Properties predicted by machine learning for possibly hypothetical materials (not first-principles results)

Task: estimate the ML-r²SCAN+rVV10 result for Cs2B2P2S9 [R3m] (at 300 K).
Answer: heat-capacity-weighted relative anharmonic linewidth (% of phonon frequency) 2.82

Task: estimate the ML-r²SCAN+rVV10 result for Ag5As2P3O15 [R-3, rhombohedral] (at a temperature of 300 K).
Answer: heat-capacity-weighted relative anharmonic linewidth (% of phonon frequency) 6.66

Q: What does ML-r²SCAN give for LiGa3As2S2 [P-4m2, tetragonal] (at a temperature of 300 K)?
A: The heat-capacity-weighted relative anharmonic linewidth (% of phonon frequency) is 0.69.

Q: What does ML-r²SCAN give for RaMgZrTi5O14 [Pnma] (at 300 K)?
A: The heat-capacity-weighted relative anharmonic linewidth (% of phonon frequency) is 3.10.

Q: What does ML-r²SCAN give for HfCu6SiO10 [I4mm] (at 300 K)?
A: The heat-capacity-weighted relative anharmonic linewidth (% of phonon frequency) is 3.96.

Task: estimate the ML-r²SCAN result for MgCd2ZnS4 [Pc, monoclinic] (at a temperature of 300 K).
Answer: heat-capacity-weighted relative anharmonic linewidth (% of phonon frequency) 1.37

Task: estimate the ML-r²SCAN+rVV10 result for Sr3GaAs3 [Cmce, orthorhombic] (at a temperature of 300 K).
Answer: heat-capacity-weighted relative anharmonic linewidth (% of phonon frequency) 1.83

Q: What does ML-r²SCAN+rVV10 give for AlZn2GaTe2 [Pnma] (at 300 K)?
A: The heat-capacity-weighted relative anharmonic linewidth (% of phonon frequency) is 2.57.

Task: estimate the ML-r²SCAN result for Na2CuAg3Ru3F18 [C2/c, monoclinic] (at a temperature of 300 K).
Answer: heat-capacity-weighted relative anharmonic linewidth (% of phonon frequency) 6.62

Q: What does ML-r²SCAN give for Sc4Bi2O9 [P1, triclinic] (at a temperature of 300 K)?
A: The heat-capacity-weighted relative anharmonic linewidth (% of phonon frequency) is 3.29.

Task: estimate the ML-r²SCAN result for Zn2SnGeSb4 [I-4, tetragonal] (at a temperature of 300 K).
Answer: heat-capacity-weighted relative anharmonic linewidth (% of phonon frequency) 0.75

Task: estimate the ML-r²SCAN+U result for Ti6TaV3O22 [P1, triclinic] (at a temperature of 300 K).
Answer: heat-capacity-weighted relative anharmonic linewidth (% of phonon frequency) 4.70

Q: What does ML-r²SCAN give for Sr3Ga2N4 [Cmc21, orthorhombic] (at a temperature of 300 K)?
A: The heat-capacity-weighted relative anharmonic linewidth (% of phonon frequency) is 2.17.

Q: What does ML-r²SCAN give for CuIn5S8 [F-43m, cubic] (at a temperature of 300 K)?
A: The heat-capacity-weighted relative anharmonic linewidth (% of phonon frequency) is 3.08.

Q: What does ML-r²SCAN+rVV10 give for ZnY2Te2S2 [C2] (at 300 K)?
A: The heat-capacity-weighted relative anharmonic linewidth (% of phonon frequency) is 1.82.

Q: What does ML-r²SCAN give for YAl3P4 [P2/c] (at 300 K)?
A: The heat-capacity-weighted relative anharmonic linewidth (% of phonon frequency) is 1.18.

Q: What does ML-r²SCAN+rVV10 give for AsCuSe2 [Pnma, orthorhombic] (at a temperature of 300 K)?
A: The heat-capacity-weighted relative anharmonic linewidth (% of phonon frequency) is 4.37.

Task: estimate the ML-r²SCAN+rVV10 result for Ca9MgSe9S [C2/m] (at 300 K).
Answer: heat-capacity-weighted relative anharmonic linewidth (% of phonon frequency) 1.14

Q: What does ML-r²SCAN give for Rb2PtO3 [C2/m, monoclinic] (at a temperature of 300 K)?
A: The heat-capacity-weighted relative anharmonic linewidth (% of phonon frequency) is 2.43.

Task: estimate the ML-r²SCAN+rVV10 result for KLuSiS4 [P21, monoclinic] (at a temperature of 300 K).
Answer: heat-capacity-weighted relative anharmonic linewidth (% of phonon frequency) 2.66

Task: estimate the ML-r²SCAN result for YTiAlO5 [P31] (at 300 K).
Answer: heat-capacity-weighted relative anharmonic linewidth (% of phonon frequency) 2.95

Q: What does ML-r²SCAN give for Y2WO6 [P212121, orthorhombic] (at a temperature of 300 K)?
A: The heat-capacity-weighted relative anharmonic linewidth (% of phonon frequency) is 2.30.

Q: What does ML-r²SCAN give for K3YS3 [P21/c, monoclinic] (at a temperature of 300 K)?
A: The heat-capacity-weighted relative anharmonic linewidth (% of phonon frequency) is 4.80.

Task: estimate the ML-r²SCAN result for SrPdF6 [R-3m, rhombohedral] (at a temperature of 300 K).
Answer: heat-capacity-weighted relative anharmonic linewidth (% of phonon frequency) 5.57

Q: What does ML-r²SCAN give for LiSbO2 [Pnma, orthorhombic] (at a temperature of 300 K)?
A: The heat-capacity-weighted relative anharmonic linewidth (% of phonon frequency) is 3.50.

Q: What does ML-r²SCAN+rVV10 give for NaAcTe2 [R-3m, rhombohedral] (at a temperature of 300 K)?
A: The heat-capacity-weighted relative anharmonic linewidth (% of phonon frequency) is 3.07.

Task: estimate the ML-r²SCAN result for Li2MnCd5GeSe5S4 [Cm, monoclinic] (at a temperature of 300 K).
Answer: heat-capacity-weighted relative anharmonic linewidth (% of phonon frequency) 2.21

Task: estimate the ML-r²SCAN result for K2B2SbAsO8 [P3m1, trigonal] (at a temperature of 300 K).
Answer: heat-capacity-weighted relative anharmonic linewidth (% of phonon frequency) 6.85

Q: What does ML-r²SCAN+rVV10 give for Bi3NdO6 [R3m] (at 300 K)?
A: The heat-capacity-weighted relative anharmonic linewidth (% of phonon frequency) is 6.15.

Q: What does ML-r²SCAN+rVV10 give for C2H6PtO6P2 [P-1, triclinic] (at a temperature of 300 K)?
A: The heat-capacity-weighted relative anharmonic linewidth (% of phonon frequency) is 4.18.

Task: estimate the ML-r²SCAN+U result for Zn3NiTa2O9 [P-3m1] (at 300 K).
Answer: heat-capacity-weighted relative anharmonic linewidth (% of phonon frequency) 4.44

Task: estimate the ML-r²SCAN+U result for MnAuO3 [P21/m, monoclinic] (at a temperature of 300 K).
Answer: heat-capacity-weighted relative anharmonic linewidth (% of phonon frequency) 0.93